Surrogate-model predictions

According to ML-r2SCAN+rVV10, InTe (111) [Fm-3m]/Au (110) [Fm-3m] has a work of separation of 1.71 J/m².
According to ML-r2SCAN+rVV10, CuAl2 (101) [I4/mcm]/CoB (001) [Pnma] has a work of separation of 3.61 J/m².
At the ML-r2SCAN+rVV10 level, Hf3Ge2 (100) [P4/mbm]/ThN (100) [Fm-3m] shows a work of separation of 2.91 J/m².
At the ML-r2SCAN+rVV10 level, SrHg (110) [Pm-3m]/NbN (100) [Fm-3m] shows a work of separation of 1.29 J/m².
According to ML-r2SCAN+rVV10, Ta2Se (001) [P4/nmm]/ZrRh3 (110) [Pm-3m] has a work of separation of 1.79 J/m².
According to ML-r2SCAN+rVV10, P4/mmm BaNb4O6(001) on Pnma SrNbO3(010) has a work of separation of 2.77 J/m².
At the ML-r2SCAN+rVV10 level, Hf (0001) on a ZnTiO3 (10−14) substrate (remark: this method failed a lab check: a work of adhesion's change between two substrates) shows a work of separation of 2.86 J/m².
At the ML-r2SCAN+rVV10 level, Pm-3m HfRu(110) on P-31c Ti3O(10-10) shows a work of separation of 3.65 J/m².
At the ML-r2SCAN+rVV10 level, In (001) [I4/mmm]/LaZn5 (0001) [P6/mmm] shows a work of separation of 1.79 J/m².
At the ML-r2SCAN+rVV10 level, Sn (100) on a RhSi (110) substrate (remark: this method has passed no lab check, and failed one on pairs that react) shows a work of separation of 1.52 J/m².
At the ML-r2SCAN+rVV10 level, ScSb (100) [Fm-3m]/YGe3 (001) [Cmcm] shows a work of separation of 1.08 J/m².
At the ML-r2SCAN+rVV10 level, V3S (100) [I-42m]/Cu (100) [Fm-3m] shows a work of separation of 2.81 J/m².
According to ML-r2SCAN+rVV10, Ir (001) on a Hf-ended SrHfO3 (010) substrate (remark: this method failed a lab check: a work of adhesion's change between two substrates) has a work of separation of 1.8 J/m².
At the ML-r2SCAN+rVV10 level, Ti3InN (100) [Pm-3m]/NiB (010) [Cmcm] shows a work of separation of 4.36 J/m².
According to ML-r2SCAN+rVV10, Co2B (110) [I4/mcm]/K2PdCl4 (100) [P4/mmm] (remark: this method failed a lab check: work of separation) has a work of separation of 1.08 J/m².
According to ML-r2SCAN+rVV10, P-3m1 Hf2N2S(0001) on R-3m RbNdO2(0001) has a work of separation of 0.45 J/m².
At the ML-r2SCAN+rVV10 level, Sn (110) [I41/amd]/AuSn (0001) [P63/mmc] shows a work of separation of 1.85 J/m².
According to ML-r2SCAN+rVV10, SnF3 (111) [Fm-3m]/4H SiC (0001)B has a work of separation of 1.83 J/m².
At the ML-r2SCAN+rVV10 level, PbBrF (001) [P4/nmm]/PdS (001) [P42/m] shows a work of separation of 0.34 J/m².
At the ML-r2SCAN+rVV10 level, Cu3Sn (100) [Pmmn]/ZrPtGe (101) [Pnma] shows a work of separation of 2.59 J/m².
At the ML-r2SCAN+rVV10 level, LaRu2 (100) [Fd-3m]/LaZn5 (10-10) [P6/mmm] shows a work of separation of 3.15 J/m².
At the ML-r2SCAN+rVV10 level, Pm-3m HfRu(100) on Pm-3m LuMg(100) shows a work of separation of 4.37 J/m².
According to ML-r2SCAN+rVV10, Ni(001) on In2O3(11−20) (corundum structure) (remark: this method failed a lab check: a work of adhesion's change between two substrates) has a work of separation of 2.09 J/m².
According to ML-r2SCAN+rVV10, Pd (100) [Fm-3m]/La2O3 (01-11) [P-3m1] (remark: this method failed a lab check: work of separation) has a work of separation of 1.33 J/m².